crystal  space group  case  functional  remark  result
Ca9ZnPd2N3 (10-1)  P1  -  ML-r2SCAN meta-GGA  -  E_vac − E_F 2.77 eV
BiOI monolayer/Tl(10-10)  -  -  ML-r²SCAN+rVV10  -  W_ad (unrelaxed) 0.32 J/m2
InZrWOx glass (In:Zr:W = 68:17:15)  -  -  ML-r²SCAN+rVV10  a learned potential made the glass  Young modulus 99 GPa
Li2ZnBi2I2O14  P-31m  -  ML-HSE06 hybrid DFT  -  predicted electronic band gap 2.30 eV
GeLu4Te7  P-3m1  Ge and Lu on each other's sites, charge: 0  ML-r²SCAN+rVV10  -  antisite pair formation energy (nearby sites) 0.81 eV
Pb4Tl6O13  I-43m  -  ML-r2SCAN meta-GGA  -  bulk modulus B_0 73 GPa
Nd16Al15NbO48 (100)  P-1  -  ML-r2SCAN meta-GGA  -  surface energy γ 1.59 J/m2
Ca0.5Pb0.5TiO3/KTaO3 on KNbO3(001)  -  -  an ML model of a dielectric-dependent hybrid + SOC  this method failed a lab check  conduction-band offset (KTaO3 minus Ca0.5Pb0.5TiO3) 0.09 eV
LaTaOx glass (La:Ta = 75:25)  -  -  ML-r2SCAN meta-GGA  a learned potential made the glass  static relative permittivity ε_r 24.3
amorphous Mg56Si44 oxide  -  -  ML-r2SCAN meta-GGA  a learned potential made the glass  static relative permittivity ε_r 7.46
InAs1−xSbx (x = 0.0625)–InP heterointerface on Al0.5Ga0.5Sb(001)  -  -  ML-HSE06 + SOC  this method failed a lab check  conduction-band offset (InP minus InAs0.9375Sb0.0625) 0.47 eV
HfV4Ru5  P4/mmm  -  ML-r2SCAN meta-GGA  without LO-TO splitting  highest Γ-point phonon frequency 282 cm⁻¹
CaLaON  Pca2_1  T/K = 300  ML-r2SCAN meta-GGA  -  κ_L (isotopically pure) 9.0 W/m·K
Nd2MgSnO6  P2_1/c  -  ML-r2SCAN meta-GGA  -  ΔH_f -3.05 eV/atom
LiMgPaS4 (211)  Imma  -  ML-r²SCAN+rVV10  -  surface energy γ 0.63 J/m2
Ag3Ge5As6  I-43m  -  ML-r²SCANh  without LO-TO splitting  highest Γ-point phonon frequency 295 cm⁻¹
Ca5Tb5Si6Ge9  P4/mmm  germanium vacancy diffusion, path: the easiest  ML-r²SCAN on a learned potential's paths  -  migration barrier E_m 0.88 eV
Li3MnCr2O6  P-1  at 300 K  ML-r²SCAN+U  -  κ_L (isotopically pure) 8.7 W/m·K
SrGaRhS2O2  P1  T/K = 300  ML-r²SCAN+U  -  κ_L (isotopically pure) 4.5 W/m·K
AlO  Pbcn  -  ML-r2SCAN meta-GGA  -  predicted electronic band gap 2.21 eV
Ir6CuGa5  Cmmm  -  ML-r2SCAN meta-GGA  -  Drude plasma energy ħΩ_p 4.97 eV
WSSe monolayer (Se side down)/Al(110)  -  -  ML-r²SCAN+rVV10  -  W_ad (unrelaxed) 0.48 J/m2
amorphous Sb17Te65S18  -  -  ML-r²SCAN+D3  a learned potential made the glass  predicted E_gap (excl. tail states) 0.93 eV
SnBr4·5H2O  C2/c  -  ML-r²SCAN+rVV10  -  valence-band hole effective mass 6.9 m_0